| compound | symmetry | system | functional | remark | result |
|---|---|---|---|---|---|
| film of rhombohedral RbLuO<sub>2</sub>(10-14) on hexagonal NdGa<sub>2</sub>(0001), coincidence cell 4 | - | - | ML-r²SCAN+rVV10 | this method failed a lab check | work of separation 1.2 J/m² |
| ScGa<sub>2</sub>FePt<sub>2</sub> | #65 | - | ML-r2SCAN meta-GGA | - | formation energy -0.7 eV per atom |
| SrPd<sub>2</sub>As<sub>2</sub> | #123 | - | ML-r2SCAN meta-GGA | - | shear modulus 35 GPa |
| non-crystalline B<sub>2</sub>O<sub>3</sub>-Ta<sub>2</sub>O<sub>5</sub> (molar ratio 62:38) | - | - | ML-r2SCAN meta-GGA | a learned potential made the glass | static dielectric constant 9 |
| SrPbSiO<sub>5</sub> | #15 | - | ML-r2SCAN meta-GGA | - | electronic permittivity 3.9 |
| ZrTa<sub>6</sub>C<sub>3</sub>Bi<sub>6</sub> | #12 | - | ML-HSE06 hybrid DFT | - | estimated band gap 0.0 eV |
| ZnIn<sub>2</sub>ZrN<sub>4</sub> | #23 | - | ML-r2SCAN meta-GGA | - | electronic permittivity by r2SCAN 7.2 |
| In<sub>2</sub>GaRuO<sub>6</sub> | #146 | calculated at 300 K | ML-r²SCAN+U | - | isotopically pure lattice thermal conductivity 9 W/(m K) |
| EuAl<sub>35</sub>ON<sub>35</sub> | #156 | - | ML-r2SCAN meta-GGA | - | static dielectric constant 9 |
| non-crystalline TiO<sub>2</sub>-SiO<sub>2</sub>-Ta<sub>2</sub>O<sub>5</sub> (molar ratio 59.5:32.4:8.1) | - | - | ML-r2SCAN meta-GGA | a learned potential made the glass | estimated gap with tail states 3.1 eV |
| Li<sub>2</sub>BaS<sub>2</sub> | #139 | substitutional Y on the Ba site (Y<sub>Ba</sub>), at the chemical potential limit most favorable to the defect | ML-r²SCAN+rVV10 with HSE06 band edges | further charges may be stable | formation energy with Fermi level in mid gap 0.1 eV |
| Rb<sub>2</sub>Ba<sub>2</sub>NiSe<sub>2</sub>S<sub>2</sub> | #10 | - | ML-r²SCAN+rVV10 | - | electron effective mass 3 electron masses |